formula, symmetry, case, functional, remark, result
Ti9H8InO6, "P21, #4", -, ML-r2SCAN+rVV10, -, enthalpy of formation -1.60 eV per atom
lutetium copper phosphide (LuCu4P2), "P6/mmm, #191", -, ML-DFT-r2SCAN, -, enthalpy of formation -0.51 eV per atom
magnesium copper cobalt sulfide (Mg14CuCoS16), "Pmmm, #47", -, ML-r2SCAN+U, -, shear modulus 56 GPa
"tantalum indium oxynitride glass (In/(Ta+In) = 0.18, N/(N+O) = 0.39)", -, -, ML-DFT-r2SCAN, a learned potential made the glass, static dielectric constant 24.0
Ta0.26Zn0.24Se0.5 glass, -, -, ML-r2SCAN+rVV10, a learned potential made the glass, ΔEf -0.62 eV per atom
PaCu5P2, C2221, (010) surface, an ML model of the study of adsorption in HSE06 (starting from r2SCAN's structures), -, E_ads of HCOO (HSE06) -2.32 eV
RbCoBr3F, "Fm-3m, #225", -, ML-r2SCAN+U and HSE06, -, ion-clamped dielectric constant 3.81
Y6MnSi2S14, "P3, #143", -, ML-DFT-r2SCAN, -, hole effective mass mh* 7.4 mₑ
YbAsS, "Pnma, #62", -, ML-DFT-r2SCAN, -, bulk resistivity at room temperature 58 μΩ cm
Ru(0001)/Ga2O3(010) (β-gallia structure) interface, -, -, ML-r2SCAN+rVV10 with HSE06 band edges, -, n-type Schottky barrier 1.14 eV
La6Ga8Co3Ag4Rh2(11-2) surface, "C2/m, #12", -, ML-RPBE, -, DFT (RPBE) adsorption energy for O* -1.49 eV
tantalum nitride (Ta3N2), "Fddd, #70", -, ML-r2SCAN+rVV10, -, shear modulus 139 GPa
Co(0001)/Ru-terminated RuSi(111) (caesium chloride structure) interface, -, -, ML-r2SCAN+rVV10, this method failed a lab check, ideal work of separation (W_sep) 3.71 J/m²
ZnGaAsS, "R3m, #160", point defect Mg_{Ga}, ML-r2SCAN with HSE06 band edges, further charges may be stable, (-/0) acceptor level above the valence band 0.04 eV
Li5Mn2AlO8, P63/m, -, ML-r2SCAN+U, -, shear modulus 81 GPa
GdCuOS, "P4/nmm, #129", -, ML-DFT-r2SCAN, -, optical dielectric constant calculated with r2SCAN 6.77
Mo4N3O, "Immm, #71", -, ML-DFT-r2SCAN, without LO-TO splitting, ω_max(Γ) 614 cm⁻¹
Ir(001) on MgCO3(10−14) (calcite structure), -, -, ML-r2SCAN+rVV10 with HSE06 band edges, -, n-type Schottky barrier 3.31 eV
CuBeSe2, I-42d, (100) surface, an ML model of the study of adsorption in HSE06 (starting from r2SCAN's structures), -, DFT-HSE06 adsorption energy of atomic hydrogen -0.27 eV
amorphous Pr0.7Si0.3O1.41N0.16 on Ge, -, -, ML-r2SCAN with hybrid band edges, a learned potential made the glass; this method failed a lab check; 4f levels left out, conduction band offset (Pr0.7Si0.3O1.41N0.16 relative to Ge) 2.75 eV
lanthanum copper sulfide (LaCuS2), "P3m1, #156", -, ML-DFT-r2SCAN, -, optical dielectric constant calculated with r2SCAN 7.69
Hf7Ge, P21/c, -, ML-DFT-r2SCAN, -, enthalpy of formation -0.16 eV per atom
Zr3GeO8, "Immm, #71", point defect Zr_{i}, ML-DD-RSH-CAM, further charges may be stable, (0/+) donor level above the valence band 5.18 eV
magnesium manganese telluride (Mg5MnTe6), "C2/m, #12", -, ML-r2SCAN and PBEsol+U, -, static dielectric constant 23.6
amorphous Y0.8Sr0.2O1.2N0.13 on GaN, -, -, ML-r2SCAN with hybrid band edges, a learned potential made the glass; this method failed a lab check, conduction band offset (Y0.8Sr0.2O1.2N0.13 relative to GaN) 1.23 eV
fcc cobalt, -, dilute solid solution of aluminum, ML-DFT-r2SCAN, -, E_sol relative to the pure solute element -0.96 eV
InP3 on InAlAs2(001), -, -, ML-r2SCAN with HSE06 band edges, this method failed a lab check, n-type Schottky barrier 0.57 eV
1L-MoSe2/NiTe2, -, -, ML-r2SCAN+rVV10, -, unrelaxed separation energy per unit area 0.30 J/m²
OsCd3In8Sn4Ge16, "I-4m2, #119", -, ML-r2SCAN+rVV10, -, enthalpy of formation 0.07 eV per atom
Zn3In2, R-3m, -, ML-DFT-r2SCAN, -, enthalpy of formation 0.09 eV per atom
sodium cobalt silver germanide (NaCoAg2Ge3), "Cm, #8", -, ML-DFT-r2SCAN, -, orientation-averaged linear expansion coefficient α(300 K) 19.8 ppm/°C
Cu2SnPS4F, P21, P vacancy, ML-r2SCAN with HSE06 band edges, further charges may be stable, (-/0) acceptor level above the valence band 0.78 eV